Machine-learning estimates, not calculations

estimated r2SCAN+rVV10 run on SiTe2 (01-11) (P-3m1) on an Ag (111) (Fm-3m) substrate finished: work of separation = 0.9 J/m²
estimated r2SCAN+rVV10 run on Re (0001) (P63/mmc) on a Cs2PtCl6 (100) (Fm-3m) substrate (remark: this method failed a lab check: work of separation) finished: work of separation = 0.4 J/m²